Machine-learning estimates, not calculations

* P-4m2 Ga2AsP(001) [zincblende (100)] on Ibam SiS2(110): ML-predicted r2SCAN+rVV10 ideal work of separation 0.2 J m⁻²
* GeSe(100)/Bi2O2Te(101): ML-predicted r2SCAN+rVV10 ideal work of separation 0.42 J m⁻²
* NbGa3(001)/Mo3B2(100): ML-predicted r2SCAN+rVV10 ideal work of separation 4.21 J m⁻²
* Ti3SiC2(0001)/HfRu(100): ML-predicted r2SCAN+rVV10 ideal work of separation 5.34 J m⁻²
* Cmcm ScSi(001) on Pnma TiSi(001): ML-predicted r2SCAN+rVV10 ideal work of separation 2.09 J m⁻²
* Bi2Ru2O7(100)/TmTl(100): ML-predicted r2SCAN+rVV10 ideal work of separation 4.71 J m⁻²
* CoSn2(101)/BaH2(100): ML-predicted r2SCAN+rVV10 (remark: this method failed a lab check: work of separation) ideal work of separation 0.95 J m⁻²
* R-3m PtCoO2(01-12) on Pm-3m Ti3InN(100): ML-predicted r2SCAN+rVV10 ideal work of separation 3.77 J m⁻²
* NbPd3(001)/La2TiO5(100): ML-predicted r2SCAN+rVV10 (remark: this method failed a lab check: work of separation) ideal work of separation 2.56 J m⁻²
* ErAs(100)/V8N(100): ML-predicted r2SCAN+rVV10 ideal work of separation 2.95 J m⁻²
* P21212 Pd7Se4(010) on Pm-3m YbHg(110): ML-predicted r2SCAN+rVV10 ideal work of separation 2.85 J m⁻²
* V3Si(110)/NaF(100): ML-predicted r2SCAN+rVV10 (remark: this method failed a lab check: work of separation) ideal work of separation 0.84 J m⁻²
* Ag(100)/PdS(001): ML-predicted r2SCAN+rVV10 (remark: this method failed a lab check: work of separation) ideal work of separation 1.67 J m⁻²
* BaAg5(0001)/β-W(100): ML-predicted r2SCAN+rVV10 ideal work of separation 2.85 J m⁻²
* TaRu(111)/Mo2N(100): ML-predicted r2SCAN+rVV10 ideal work of separation 4.33 J m⁻²
* MoB(001)/YRh2(111): ML-predicted r2SCAN+rVV10 ideal work of separation 3.62 J m⁻²